# Surrogate-model predictions for known or invented materials

formula  symmetry  theory  remark  result
Sr2Ca4Mn3Sb6  Cmc21  ML-r2SCAN+rVV10  -  hole effective mass 0.89 m_0
In0.0625Ga0.9375P0.3125Sb0.6875/AlAs0.75P0.25 on GaAs(001)  -  ML-HSE06 + SOC  this method failed a lab check  Ev(In0.0625Ga0.9375P0.3125Sb0.6875) - Ev(AlAs0.75P0.25) 1.48 eV
Sr3Si4P6  P21/m  ML-r²SCAN  -  electron effective mass 0.44 m_0
amorphous SiO2/HfO2 with a mixed-oxide dipole layer (50% In, 50% Pm)  -  ML-r²SCAN  a learned potential made the glass; this method failed a lab check; the HfO2 is largely crystalline  ΔVth -0.360 V